Machine-learning estimates.

| compound | symmetry | functional | real part of the dielectric constant at a wavelength of 633 nm |
|---|---|---|---|
| PdLa2N | Cmcm, No. 63 | ML-DFT-r2SCAN | 3 |
| W2FeMgN4 | P-3m1, No. 164 | ML-DFT-r2SCAN | 12 |
| MgPd6Zn5 | Cmmm | ML-DFT-r2SCAN | -7 |
| FeGa2Bi4La | R-3m, No. 166 | ML-DFT-r2SCAN | -2 |
| CuNb2Y3Ca2Sr4 | P63/mmc, No. 194 | ML-DFT-r2SCAN | -6 |
| Au6Ag5Ge | Immm, No. 71 | ML-DFT-r2SCAN | -16 |
| PrOs2 | Fd-3m | ML-DFT-r2SCAN | -14 |
| Ni2CoGa3 | P4/mmm | ML-DFT-r2SCAN | 0 |
| ZnY6Si2 | Immm, No. 71 | ML-DFT-r2SCAN | 0 |
| AlGa6Sr12 | Im-3, No. 204 | ML-DFT-r2SCAN | -3 |
| Ru4Ni5CrMnHf11 | P1, No. 1 | ML-DFT-r2SCAN | 4 |
| Pt7Ir3Si4 | C2/m | ML-DFT-r2SCAN | 3 |
| Pd3SnZn4Ba2 | P4mm, No. 99 | ML-DFT-r2SCAN | -8 |
| YHf2Si | P4/mmm, No. 123 | ML-DFT-r2SCAN | -3 |
| SrSi10Ir16Pt5 | P4mm, No. 99 | ML-DFT-r2SCAN | 2 |
| Ni6BiCN | P4/mmm | ML-DFT-r2SCAN | 1 |